{"compound": "La3O6Rh", "space_group": "R-3, no. 148", "method": "ML-r2SCAN", "transverse sound speed [km/s]": 2.48}
{"compound": "In5Sb", "space_group": "Cmmm", "method": "ML-r2SCAN", "transverse sound speed [km/s]": 0.960}
{"compound": "CrSiTa", "space_group": "P-62m, no. 189", "method": "ML-r2SCAN", "transverse sound speed [km/s]": 3.55}
{"compound": "CoGaNi", "space_group": "P63/mmc, no. 194", "method": "ML-r2SCAN", "transverse sound speed [km/s]": 2.79}
{"compound": "Ge2Pd4ScTi", "space_group": "R-3m, no. 166", "method": "ML-r2SCAN", "transverse sound speed [km/s]": 1.71}
{"compound": "Hf3Tl2FeIr2O14", "space_group": "Cm", "method": "ML-r2SCAN+U", "transverse sound speed [km/s]": 2.73}
{"compound": "AlRu3Ti4", "space_group": "Pmmm, no. 47", "method": "ML-r2SCAN", "transverse sound speed [km/s]": 3.67}
{"compound": "La2PdSi", "space_group": "Amm2, no. 38", "method": "ML-r2SCAN", "transverse sound speed [km/s]": 1.79}
{"compound": "Y3AlSe6", "space_group": "P42/mnm", "method": "ML-r2SCAN+rVV10", "transverse sound speed [km/s]": 2.28}
{"compound": "IrNd2", "space_group": "Pnma, no. 62", "method": "ML-r2SCAN", "transverse sound speed [km/s]": 1.40}
{"compound": "GePtZr", "space_group": "Pnma, no. 62", "method": "ML-r2SCAN", "transverse sound speed [km/s]": 2.76}
{"compound": "Co3Cu", "space_group": "P63/mmc, no. 194", "method": "ML-r2SCAN", "transverse sound speed [km/s]": 3.03}